Crystal; Space group; System; Theory; Remark; Result
triclinic RbTlNiO3; P-1; -; ML-r2SCAN+U; -; distance to the next valence band of its spin 0.033 eV
tetragonal YHf2Co3; P4/mmm; -; ML-DFT-r2SCAN; -; interband ε2 (0.5 eV) 27.2
monoclinic Zr2TaC2; C2/c; -; ML-DFT-r2SCAN; -; resistivity times mean free path 18.2 ×10⁻¹⁶ Ω m²
AlF3; Fd-3m; -; ML-r2SCAN shifted to the HSE06 gap; -; onset of direct absorption at 10 per μm 10.62 eV
tetragonal SeTi2C3; P4/mmm; -; ML-DFT-r2SCAN; -; interband ε2 (2 eV) 15.0
orthorhombic BaPdZnIn2; Cmmm; -; ML-DFT-r2SCAN; -; reflectance (650 nm) 65.1 %
rhombohedral Ba2Pt3O8; R-3m; Pt antisite on the Ba site (Pt_{Ba}); ML-DFT-HSE06; further charges may be stable; transition level below conduction band (+1/0) 2.08 eV
tetragonal Al2CTe; I4_1/amd; -; ML-r2SCAN shifted to the HSE06 gap; -; efficiency of an ideal solar cell 0.5 μm thick by direct absorption 6.2 %
monoclinic PbP2O7; P2_1/c; -; ML-r2SCAN shifted to the HSE06 gap; -; Abbe number 32.2
K2Li3FeO4; P21/c; at 300 K; ML-r2SCAN+U; -; four phonon percent of heat carrying phonons scattering 14.5
orthorhombic Rb2AsBr3F; Immm; -; ML-r2SCAN+U+rVV10 shifted to the HSE06 gap; -; onset of direct absorption at 1 per μm 1.96 eV
trigonal SiSnP7Au3; P3m1; -; ML-DFT-r2SCAN; -; longitudinal sound speed 4.52 km/s